Q: What does ML-r²SCAN+rVV10 give for C23H22BrN3Ga3 (P1)?
A: The effective hole mass for density of states calculations is 9 m_0.